Calculated results with some random noise added

Crystal & Symmetry & System & Theory & E_m (3D) [eV] \\
\hline
GaAs & F4̄3m, cubic & interstitial O diffusion, zinc-blende, net charge 0 & approximate r²SCAN & 1.8 \\